{"formula": "Mo2N on ZnO(0001)", "xc": "ML-r2SCAN with HSE06 band edges", "remark": "this method failed a lab check", "n-SBH [eV]": -0.2}